These notes report only estimates from a machine-learned model of what the named methods would give, not calculations or measurements. Some random noise has been added.

For the best-site segregation energy for P substituting for Ge in the interfacial region of Pt/Ge(111) (remark: an idealized interface), the ML-r2SCAN value is about -1.5 eV.
In the case of the F_i defect in the interfacial region of TaGe2/Si(110) (remark: an idealized interface), the solute segregation energy (energy with the dopant at its preferred interface site less that with it in the semiconductor) from ML-r2SCAN is about -1.1 eV.
For reference, the ML-r2SCAN segregation energy (dopant energy at the best interface site minus that inside the semiconductor) for Bi substituting for Si at the interface that SiGe(110) forms with Nb3Au2 (relaxed from COD 1510447) (remark: an idealized interface) is -1.43 eV.
The ML-r2SCAN data give the minimum segregation energy (interface minus semiconductor interior, at the most favourable site) for the Cu interstitial at the buried interface of Cr3Ge-covered Ge(111) (remark: an idealized interface) as about -1.5 eV.
[ML-r2SCAN] The segregation energy (negative when the best interface site is more stable than a site inside the semiconductor) for the Ti interstitial at an interface site in the HfGe2 (C49)/Si(110) stack (remark: an idealized interface) is about -1.8 eV.
For reference, the ML-r2SCAN segregation energy (final minus initial energy as the dopant leaves the semiconductor interior for the best interface site) for interstitial Cu at the junction of amorphous Y0.8Sr0.2O1.4 and Si(001) (remark: an idealized interface; a learned potential made the glass) is -0.2 eV.
ML-r2SCAN puts the energy of segregation (dopant at the optimal interface site minus dopant in the semiconductor) for an extra W atom between lattice sites at an interface site in the Lu5Si3/Ge(001) stack (remark: an idealized interface) at about -3.31 eV.
Within ML-r2SCAN, the best-site segregation energy for a single Cr interstitial at the buried interface of Mo3Si (A15)-covered Si(111) (remark: an idealized interface) comes to -1.7 eV.
For the best-site segregation energy of interstitial Au at the buried interface of Mg-covered Si(111) (remark: an idealized interface), ML-r2SCAN yields -3.01 eV.
The segregation energy (final minus initial energy as the dopant leaves the semiconductor interior for the best interface site) obtained with ML-r2SCAN for Mg at a site normally held by Si at the interface between ZrW2 (relaxed from COD 1540828) and Si(110) (remark: an idealized interface) is -3.9 eV.
Based on ML-r2SCAN, the interfacial dopant segregation energy for B occupying one Si site in the interfacial region of PdTe (relaxed from COD 1538227)/SiGe(001) (remark: an idealized interface) is estimated at -0.4 eV.
